README: all listed values are machine-learned estimates of what the stated method would give and should not be cited as calculations or measurements. Some random noise has been added.

For reference, the surrogate HSE06 binding energy E_b (positive means attraction) for neutral defects for the Bi-H pair (Bi_O–H_O) in tetragonal strontium titanate is -0.20 eV.
What does surrogate r²SCAN+rVV10 give for the relaxed separation work (lower of the values for leaving the impurity on the film or on the substrate) of the In(101)/rock salt-type NaF(001) interface with Mg at a coverage of 1/3 ML (remark: this method failed a lab check: a work of adhesion's change between two substrates)? 0.5 J m-2.
Modelling TiN(001) in contact with Hf-terminated orthorhombic perovskite-type SrHfO3(101) across an interface containing 3.0e14 O atoms per square centimetre (remark: not checked against measurements) with surrogate r2SCAN, one finds that the work of separation is about 0.4 J m-2.
This section concerns Mg on Si's site next to S on Si's site in zinc-blende SiGe (F-43m, an ordered alloy), whose binding energy Eb (positive = bound) for neutral defects in surrogate HSE06 is 1.44 eV.
Within the surrogate HSE06 approximation, the E<sub>b</sub> (neutral defects, energy cost of separating the pair) for Nb on Si's site next to Se on Si's site in zinc-blende SiGe (F-43m, an ordered alloy) takes the value 0.7 eV.
System: Cu on Si's site next to Pd on Si's site in zinc-blende SiGe (F-43m, an ordered alloy); functional: surrogate HSE06; complex binding energy for neutral defects (isolated defects minus complex): about 0.4 eV.
In surrogate r2SCAN, the interfacial segregation energy (energy at the preferred interface site, taking the semiconductor interior as zero) associated with As substituting for Ge where Ni2P meets Ge(100) (remark: an idealized interface) is -1.27 eV.
Evaluating the best-site segregation energy (interface minus semiconductor interior) for Ga on Si(110) with Zn substituting for Si at the interface (remark: an idealized interface) with surrogate r2SCAN gives -0.87 eV.
If you need the binding energy (positive if they attract) (between neutral defects) for substitutional Mn paired with substitutional Sb in diamond-cubic germanium, surrogate HSE06 gives 1.8 eV.
In surrogate HSE06, the binding energy (positive if they attract) (between neutral defects) associated with an Y substitutional adjacent to a Se substitutional (Y_C–Se_C) in cubic diamond (carbon) is 4.8 eV.
When Mn on Si's site next to Pt on Ge's site in zinc-blende SiGe (F-43m, an ordered alloy) is treated with surrogate HSE06, the binding energy (> 0 is attractive) for neutral defects is 0.4 eV.
For reference, the surrogate HSE06 binding energy (positive if they attract) (between neutral defects) for N_i–Ca_Si in diamond cubic Si (#227) is 2.43 eV.
The predicted binding energy (positive if they attract) (between neutral defects) for the Ti–W complex (Ti_Si–Wᵢ) in Si, using surrogate HSE06, is about 1.2 eV.
Density functional theory with surrogate HSE06 puts the neutral-state binding energy for the Ag_Te substitutional defect next to the V_Mo defect in 1L MoTe2 at about 1.89 eV.
